Subject: Sn6Cu3K6H4O20 ML-estimated highest zone-centre phonon frequency
Hi, the value is 1700 wavenumbers.
Subject: NdO3Pr ML-estimated highest zone-centre phonon frequency
Hi, the value is 600 wavenumbers.
Subject: Co2TaK6F15 ML-estimated highest zone-centre phonon frequency
Hi, the value is 540 wavenumbers.
Subject: SrK3S2N3O16 ML-estimated highest zone-centre phonon frequency
Hi, the value is 1500 wavenumbers.